Crystal; Symmetry; System; Theory; Remark; Result
TaN(10-10) [P-62m]/TaB2(10-11) interface; -; -; ML-r2SCAN+rVV10; this method failed a lab check; work of separation 3.61 J/m²
amorphous Hf61Zr17Lu14Nb8 oxide; -; -; ML-r2SCAN+rVV10; a learned potential made the glass; density 8.40 g/cm³
amorphous Sr95Al5 oxide; -; -; ML-r2SCAN+rVV10; a learned potential made the glass; formation energy -2.90 eV/atom
Ti(0001)/PbBr2(100); -; -; ML-r2SCAN+rVV10 with HSE06 band edges; this method failed a lab check; electron barrier 1.18 eV
In0.75Al0.25As0.9375Sb0.0625/MgS0.5625Te0.4375 on InAs(001); -; -; ML-HSE06 + SOC; this method failed a lab check; hole barrier from the first layer into the second 0.98 eV
Co65Ta26B9 glass; -; -; ML-DFT (r2SCAN); a learned potential made the glass; density 11.90 g/cm³
C12H12Y6N4Si; #2; -; ML-r2SCAN+rVV10; -; hole mass 2.34 m_e
ZrMnS3; #11; -; ML-DFT (r2SCAN); -; mean electron effective mass 0.84 m_e
PtSb–BeTe(001) interface; -; -; ML-DFT (r2SCAN); -; interface energy 0.68 J/m²
PbSr4Te5; #166; -; ML-hybrid DFT (HSE06); -; predicted band gap 2.41 eV
AlGa3Ni9Tc3; #123; -; ML-DFT (r2SCAN); -; plasma frequency 3.19 eV
Zn6AuRh2; #189; -; ML-DFT (r2SCAN); -; shear modulus 38.4 GPa
KBr(100)/Hf(0001) interface; -; -; ML-r2SCAN+rVV10; this method failed a lab check; work of separation 0.71 J/m²
amorphous ZnO-Nb2O5-Ga2O3-SnO2 (13.2 mol% Nb2O5, 12.6 mol% Ga2O3 and 6.3 mol% SnO2, balance ZnO); -; -; ML-DFT (r2SCAN); a learned potential made the glass; static dielectric constant 15.7
elpasolite ErNaCs2F6; -; -; ML-DFT (r2SCAN); without LO-TO splitting; highest zone-center phonon frequency 461 cm-1
CaHf0.25Ti0.75O3/CaHf0.25Sn0.75O3 on LSAT(001); -; -; an ML model of a dielectric-dependent hybrid + SOC; this method failed a lab check; hole barrier from the first layer into the second 0.68 eV
Cu2Ge3As2Se2; Pc; -; ML-r2SCAN+rVV10; -; predicted band gap 0.00 eV
Cu(110)/CuInS2(110) interface; -; -; ML-r2SCAN+rVV10; this method failed a lab check; work of separation 1.69 J/m²
KZnBS3; Cc; (010) surface; ML-DFT (r2SCAN); -; surface energy 0.28 J/m2
V-doped Ru at 700 K; -; -; ML-DFT (r2SCAN); -; free energy of segregation to grain boundaries -0.18 eV
BaMgSbSn2; #107; -; ML-DFT (r2SCAN); -; plasma frequency 4.65 eV
Gd on Ga2AsSb(110); -; -; ML-DFT (r2SCAN); -; interface energy -3.16 J/m²
amorphous Ta0.8Zr0.2O2.4 on monolayer WSe2; -; -; ML-r2SCAN with hybrid band edges; "a learned potential made the glass; this method failed a lab check"; electron barrier 0.36 eV
tin (Sn); #139; dilute-limit W incorporation; ML-DFT (r2SCAN); -; heat of solution from its element 3.07 eV
Mn6Na16N; #229; -; ML-DFT (r2SCAN); -; shear modulus 8.0 GPa
Mn2LuH2Cl5; #47; -; ML-r2SCAN+rVV10; -; mean electron effective mass 4.1 m_e
W(110)/rock salt-structured HfN(001) interface; -; -; ML-r2SCAN+rVV10; this method failed a lab check; work of separation 3.76 J/m²
GaZnBaGe2; #119; -; ML-DFT (r2SCAN); -; plasma frequency 4.51 eV
Hf8Be2Ga2Ni3; R3m; -; ML-DFT (r2SCAN); without LO-TO splitting; highest zone-center phonon frequency 428 cm-1
amorphous Si60B20Sr20 oxide; -; -; ML-r2SCAN with HSE06's shift; "a learned potential made the glass; this method failed a lab check"; predicted Tauc gap 6.73 eV
KCaGeO4H; #4; -; ML-DFT (r2SCAN); -; mean electron effective mass 0.46 m_e
BiCr3Dy4O12; #11; -; ML-hybrid DFT (HSE06); 4f levels left out; predicted band gap 3.69 eV